Estimated by a model fitted to DFT

[ML-estimated r2SCAN+rVV10] P42/mnm CrO2(100) on P-31m Ta2N(11-2-1): work of separation = 3.2 J/m²
[ML-estimated r2SCAN+rVV10] Li₃TaO₄(001)/BaCu₂O₂(001) interface: work of separation = 1.2 J/m²
[ML-estimated r2SCAN+rVV10] CaHCl(001)/GaP(110) interface: work of separation = 0.3 J/m²
[ML-estimated r2SCAN+rVV10] Sr(111) on Al-ended Nb2AlC(0001) (211 MAX structure) (remark: this method has passed no lab check, and failed one on pairs that react): work of separation = 1.7 J/m²
[ML-estimated r2SCAN+rVV10] RuB₂(001)/Ti₂O(011̄1) interface: work of separation = 4.2 J/m²
[ML-estimated r2SCAN+rVV10] F-43m BeTe(110) on I-42d CuInS2(110): work of separation = 1.3 J/m²
[ML-estimated r2SCAN+rVV10] Re(101̄1)/Cu₃Ge(001) interface: work of separation = 4 J/m²
[ML-estimated r2SCAN+rVV10] NbRu(101)/AgGaTe₂(110) interface (remark: this method failed a lab check: work of separation): work of separation = 2.1 J/m²
[ML-estimated r2SCAN+rVV10] Ni₃N(101̄1)/YPO₄(100) interface (remark: this method failed a lab check: work of separation): work of separation = 1.1 J/m²
[ML-estimated r2SCAN+rVV10] Sr(001) on TaC(001) (rock salt type) (remark: this method has passed no lab check, and failed one on pairs that react): work of separation = 1.4 J/m²
[ML-estimated r2SCAN+rVV10] HgIn(112̄0)/CoGa₃(111) interface: work of separation = 1.5 J/m²
[ML-estimated r2SCAN+rVV10] TiH₂(101)/YbSi₂(101̄1) interface: work of separation = 1.7 J/m²
[ML-estimated r2SCAN+rVV10] Cu₃Ge(100)/Ca₂V₂O₇(001) interface (remark: this method failed a lab check: work of separation): work of separation = 0.6 J/m²
[ML-estimated r2SCAN+rVV10] NbAs(001)/YbIn(111) interface: work of separation = 2.8 J/m²
[ML-estimated r2SCAN+rVV10] Sb₂Te(0001)/hexagonal C(0001) interface: work of separation = 0.3 J/m²
[ML-estimated r2SCAN+rVV10] B₁₃C₂(011̄2)/NbIr₃(110) interface: work of separation = 4.6 J/m²
[ML-estimated r2SCAN+rVV10] TaIr₃(111)/CoPt(101) interface: work of separation = 5 J/m²
[ML-estimated r2SCAN+rVV10] Al(001) on MoC(101̄0) (tungsten carbide type) (remark: this method has passed no lab check, and failed one on pairs that react): work of separation = 3.6 J/m²
[ML-estimated r2SCAN+rVV10] Cr₃C(001)/RuO₂(101) interface: work of separation = 5.2 J/m²
[ML-estimated r2SCAN+rVV10] LaH₂(110)/LaCuO₃(011̄2) interface: work of separation = 4.7 J/m²
[ML-estimated r2SCAN+rVV10] Te₂SO₇(010)/La₂O₂Se(011̄1) interface: work of separation = 0.2 J/m²
[ML-estimated r2SCAN+rVV10] PdHg(110)/CuAl₂(110) interface: work of separation = 2.5 J/m²
[ML-estimated r2SCAN+rVV10] NdTe(100)/hexagonal Co(101̄0) interface: work of separation = 2.1 J/m²
[ML-estimated r2SCAN+rVV10] Ni₃Sn₄(201̄)/ZrGe(001) interface: work of separation = 2.5 J/m²